{"compound": "NbNi7Bi2", "space_group": "I4/mmm", "method": "ML-r2SCAN", "cohesion energy [eV per atom]": 4.3}
{"compound": "orthorhombic Ga3ZrZn", "space_group": "Cmcm", "method": "ML-r2SCAN", "smallest principal Drude plasma energy ħω_p [eV]": 3.1}
{"compound": "YSb3S6", "space_group": "P21/m", "method": "ML-HSE06", "predicted minimum direct band gap [eV]": 1.6}
{"compound": "Mo2Ni3Ir3", "space_group": "Pm", "method": "ML-r2SCAN", "Poisson's ratio ν": 0.32}
{"compound": "rhombohedral BiRhLa2S6", "space_group": "R-3", "method": "ML-r2SCAN", "hole effective mass including the polaron correction [m₀]": 0.9}
{"compound": "In12PdSn3", "space_group": "Pmmm", "method": "ML-r2SCAN", "bandgap calculated with spin–orbit coupling (SOC) [eV]": 0.0}
{"compound": "orthorhombic IrPSe", "space_group": "Pca21", "method": "ML-r2SCAN", "V/N [Å³/atom]": 16}
{"compound": "Pt(001) on Al2SiO5(101) (andalusite structure)", "method": "ML-r2SCAN+rVV10", "equilibrium interfacial distance d_0 [Å]": 1.7}